Learned estimates of DFT results for possibly hypothetical materials (not calculations):

Crystal; Space group; System; Method; Remark; Result
ErNiGa; Pnma; -; ML-r2SCAN; -; intraband plasma frequency 3.7 eV
Na7Ga8CuTe12; P-4m2; -; ML-HSE06; -; predicted E_gap 0.9 eV
LaYSi2; Amm2; -; ML-r2SCAN; -; predicted E_gap 0.0 eV
Sr2MoO4; P4122; -; ML-r²SCAN+U and HSE06; -; clamped-ion dielectric permittivity ε(∞) 4.3
amorphous Co46Fe18Ta23Cu13; -; -; ML-r2SCAN; a learned potential made the glass; density (d) 11.4 g/cm3
K4NaLiV2O8; P-6m2; at 300 K; ML-r2SCAN; -; monoisotopic lattice thermal conductivity 0.9 W m⁻¹ K⁻¹
YLuO3/NaTa0.25Sb0.75O3 interface, pseudomorphic on CaTiO3(001); -; -; an ML model of a dielectric-dependent hybrid + spin-orbit coupling; this method failed a lab check; ΔE_v (YLuO3 relative to NaTa0.25Sb0.75O3) 1.4 eV
In27BiP26; F-43m; -; ML-r²SCAN+rVV10; -; electron effective mass m* 0.08 mₑ
Ta5NbRu6(114) surface; Immm; -; ML-r²SCAN+rVV10; -; surface energy γ 2.8 J/m²
ZnCdSi4O10; P-1; -; ML-r²SCAN, without spin-orbit coupling, averaged at 300 K, over all directions; -; avg. m_h* 9 mₑ
Rb2K2NpTe4; C2/m; -; ML-r²SCAN+rVV10; -; hole effective mass m_p* 2.5 mₑ
KTa0.75Sb0.25O3/KNbO3 interface, pseudomorphic on KNbO3(001); -; -; an ML model of a dielectric-dependent hybrid + spin-orbit coupling; this method failed a lab check; ΔE_c (KNbO3 relative to KTa0.75Sb0.25O3) -0.8 eV
glassy Hf-Sr-Ti-O-N (cation ratio Hf:Sr:Ti = 51:39:10, N/(N+O) = 0.07); -; -; ML-r²SCAN+rVV10; a learned potential made the glass; formation energy relative to the pure elements -3.4 eV atom⁻¹
WS4(10-1) surface; C2/c; from the bulk band edges; ML-r²SCAN+rVV10; -; IP 5.1 eV
AlGaFeMoIr4; Imm2; (101) surface; ML-r2SCAN; -; E_vac − E_F 4.7 eV
Sr2WRhO6; I4/m; -; ML-r²SCAN+U and PBEsol+U; -; static relative permittivity 23